Estimates for ideal, clean interfaces

| crystal | functional | remark | ideal work of separation [J/m²] |
|---|---|---|---|
| Al-terminated Nb2AlC (0001) covered by Pt (001) | surrogate r²SCAN+rVV10 | this method has passed no lab check, and failed one on pairs that react | 5.8 |